Estimates for ideal, clean interfaces

{"compound": "hexagonal Ti2AlC (0001) on top of δ-NbN (100)", "method": "ML-predicted r2SCAN+rVV10", "work per unit area to separate the interface into two free surfaces [J m-2]": 3.74}
{"compound": "P6/mmm MgB2(0001) on Pnma Ru4Si3(001)", "method": "ML-predicted r2SCAN+rVV10", "work per unit area to separate the interface into two free surfaces [J m-2]": 4.38}
{"compound": "AlB2-type ThNi2 (10-11) on top of CdSb-type ZnAs (010)", "method": "ML-predicted r2SCAN+rVV10", "remark": "this method failed a lab check: work of separation", "work per unit area to separate the interface into two free surfaces [J m-2]": 1.99}
{"compound": "cubic ZrRu (111) on top of cubic ZnS (100)", "method": "ML-predicted r2SCAN+rVV10", "remark": "this method failed a lab check: work of separation", "work per unit area to separate the interface into two free surfaces [J m-2]": 2.72}
{"compound": "cubic ThN (100) on top of tetragonal Ba2CaWO6 (001)", "method": "ML-predicted r2SCAN+rVV10", "remark": "this method failed a lab check: work of separation", "work per unit area to separate the interface into two free surfaces [J m-2]": 1.84}
{"compound": "half-Heusler DyNiSb (100) on top of half-Heusler ZrCoBi (100)", "method": "ML-predicted r2SCAN+rVV10", "work per unit area to separate the interface into two free surfaces [J m-2]": 3.05}
{"compound": "Fm-3m Co2FeAl(111) on P41212 Ti5Si4(100)", "method": "ML-predicted r2SCAN+rVV10", "work per unit area to separate the interface into two free surfaces [J m-2]": 4.76}
{"compound": "cubic MgSe (100) on top of tetragonal Cu2ZnSnSe4 (100)", "method": "ML-predicted r2SCAN+rVV10", "work per unit area to separate the interface into two free surfaces [J m-2]": 0.39}
{"compound": "P213 RuSi(100) on F-43m BP(100)", "method": "ML-predicted r2SCAN+rVV10", "work per unit area to separate the interface into two free surfaces [J m-2]": 4.69}
{"compound": "rhombohedral PdCoO2 (0001) on top of CsCl-type YbPd (111)", "method": "ML-predicted r2SCAN+rVV10", "work per unit area to separate the interface into two free surfaces [J m-2]": 4.04}
{"compound": "P63/mcm Hf5Ge3(10-10) on Fm-3m YSe(100)", "method": "ML-predicted r2SCAN+rVV10", "work per unit area to separate the interface into two free surfaces [J m-2]": 1.99}
{"compound": "tetragonal GeO2 (100) on top of tetragonal BaZrN2 (001)", "method": "ML-predicted r2SCAN+rVV10", "work per unit area to separate the interface into two free surfaces [J m-2]": 0.96}